Estimates, from a fitted model

For each compound: ML-estimated bulk modulus [GPa]; ML-estimated heat conductivity [W/(cm K)]; ML-estimated energy of formation [eV/atom]; ML-estimated characteristic Debye temperature [kelvin]; ML-estimated melting point [K]
Y2Mn3P2O11 is 117, 0.0246, -2.9, 492, 1679
Rb0.01Ag0.99S is 44.0, 0.0130, -0.13, 170, 882
Fe0.96Hg0.04Se2 is 111, 0.0388, -0.36, 401, 1292
Co5IrLu3O13 is 160, 0.0400, -2.1, 392, 1693
H2Ta is 185, 0.387, -0.16, 394, 1309
Er2O7Zr2 is 171, 0.0189, -3.8, 515, 2521
K2RuO3 is 50, 0.0241, -1.5, 293, 1157
C2CaCs2O6 is 41.3, 0.0141, -2.2, 277, 1153
ZrZn2O4 is 160, 0.0420, -2.7, 479, 1887
EuO3Y is 146, 0.0454, -3.7, 421, 2487
BiCr4S8 is 65, 0.0166, -0.77, 329, 1421
CdCr2F8 (space group Pbca) is 55, 0.0188, -2.8, 351, 1100
Cu0.3Pd0.7Te2 is 61, 0.146, -0.25, 204, 909
Er0.2Ga1.8O3 is 193, 0.0465, -2.4, 537, 1808
AsFMnSr is 56, 0.0436, -2.1, 295, 1498
IrO7P2 is 58, 0.061, -1.9, 380, 1087
CeClKN is 49.9, 0.0227, -1.9, 284, 1470
HNaO2Si is 37.8, 0.0282, -2.1, 465, 830
Gd4S4Se4Si is 68, 0.0089, -1.9, 250, 1594
B2H8Ni is 19.3, 0.0443, -0.02, 360, 416
Li6O9S2 is 49.7, 0.0280, -2.2, 545, 1080
TlTe8V5 is 48.6, 0.0114, -0.50, 193, 1258
InIrO6Zn2 is 183, 0.0490, -1.5, 407, 1487
IO4Tm is 84, 0.0152, -1.9, 288, 1316
Sr0.8Dy0.2 is 14.7, 0.060, 0.03, 138, 1011
CInNi3 is 172, 0.160, -0.10, 324, 1382
Fe2In2PbO8 is 180, 0.0470, -1.6, 419, 1546
PSe4Tb is 37.2, 0.0163, -1.0, 199, 1204
Tb21S8 is 66, 0.0482, -1.3, 229, 1850
Ca2CrTeO6 is 163, 0.0326, -2.5, 565, 2015
SSnZr (space group P4/nmm) is 110, 0.204, -1.3, 359, 1661
S1.043Cl is 6.2, 0.0166, -0.22, 137, 200